## Ba₂EuCu₂TaO₈ (space group I4/mcm)
ML-r²SCAN results
elastic stiffness constant C13: 75 GPa